crystal	method	remark	E [GPa]
49.5Y2O3·33.9La2O3·16.5ZrO2 glass	ML-r2SCAN+rVV10	a learned potential made the glass	97
amorphous Al40Hf36Si19La5 oxynitride with 13% N	ML-r2SCAN+rVV10	a learned potential made the glass	135
37.3Nb2O5·21.4P2O5·41.3SiO2 glass	ML-r2SCAN+rVV10	a learned potential made the glass	58
amorphous Ti55Pt45 oxide	ML-r2SCAN+rVV10	a learned potential made the glass	97
Ge34Te19Se43S4 glass	ML-r2SCAN+rVV10	a learned potential made the glass	19.0
52.9Al2O3·28.1CaO·12.4B2O3·6.6TiO2 glass	ML-r2SCAN+rVV10	a learned potential made the glass	105
60HfO2·40ZnO glass	ML-r2SCAN+rVV10	a learned potential made the glass	127
75.8SiO2·19.9Al2O3·4.3La2O3 glass	ML-r2SCAN+rVV10	a learned potential made the glass	77
Si0.39Y0.34P0.27O0.843N0.748 glass	ML-r2SCAN+rVV10	a learned potential made the glass	124
57.5Al2O3·14.2SiO2·14.2HfO2·14.2ZrO2 glass	ML-r2SCAN+rVV10	a learned potential made the glass	147
53.3ZnO·22.8SnO2·8.7Sc2O3·15.2GeO2 glass	ML-r2SCAN+rVV10	a learned potential made the glass	106
non-crystalline Mg94P6 (2.395 g/cm3)	ML-r2SCAN+rVV10	a learned potential made the glass	54
82.4GeO2·17.6Ta2O5 glass	ML-r2SCAN+rVV10	a learned potential made the glass	62
amorphous Si81La19 oxynitride with 13% N	ML-r2SCAN+rVV10	a learned potential made the glass	82
non-crystalline Ta78P22	ML-r²SCAN	a learned potential made the glass; the modulus is about 15% above a fully relaxed glass's	188
non-crystalline Zr71Fe22Ir7	ML-r²SCAN	a learned potential made the glass; the modulus is about 15% above a fully relaxed glass's	72
71.7HfO2·8.7Al2O3·6.9La2O3·12.7ZrO2 glass	ML-r2SCAN+rVV10	a learned potential made the glass	136
Zr24Zn18Si27Te31 glass	ML-r2SCAN+rVV10	a learned potential made the glass	54
86.3ZnO·5.3In2O3·8.4WO3 glass	ML-r2SCAN+rVV10	a learned potential made the glass	89
33.3Ta2O5·34.7WO3·32ZrO2 glass	ML-r2SCAN+rVV10	a learned potential made the glass	73
amorphous Hf50B26Ni24	ML-r²SCAN	a learned potential made the glass; the modulus is about 15% above a fully relaxed glass's	135
amorphous La23P6S37Se34	ML-r2SCAN+rVV10	a learned potential made the glass	32.0
34.9Al2O3·41.3ZrO2·13.5Ga2O3·10.3In2O3 glass	ML-r2SCAN+rVV10	a learned potential made the glass	134
amorphous Si18Se56Sc26	ML-r2SCAN+rVV10	a learned potential made the glass	35.7
amorphous Fe75B14Sn11 oxide	ML-r2SCAN+rVV10	a learned potential made the glass	97
(ZnO)0.773(In2O3)0.136(SnO2)0.091 glass	ML-r2SCAN+rVV10	a learned potential made the glass	101
Sb17Te13S70 glass	ML-r2SCAN+rVV10	a learned potential made the glass	16.1
37.9Al2O3·46.9MgO·15.2HfO2 glass	ML-r2SCAN+rVV10	a learned potential made the glass	141
Si0.5La0.31Zr0.19O0.903N0.628 glass	ML-r2SCAN+rVV10	a learned potential made the glass	108
amorphous Al62Ba26Si12 oxide	ML-r2SCAN+rVV10	a learned potential made the glass	76
76HfO2·24MgO glass	ML-r2SCAN+rVV10	a learned potential made the glass	147
Si24Se60S16 glass	ML-r2SCAN+rVV10	a learned potential made the glass	11.2